# ML estimates for known or invented materials

| Crystal | Space group | Functional | mh* [m_e] |
|---|---|---|---|
| SbCrO4F | C2/m | ML-DFT (r2SCAN) | 5.9 |